Machine-learning estimates for real and hypothetical materials.

With an ML model of the study of a defect (r²SCAN, against HSE06's band edges), we obtain for Al on Si's site in KSi2P3 in C2/c (remark: further charges may be stable) a defect's formation energy in mid-gap, under the growth that favours it of 0.56 eV.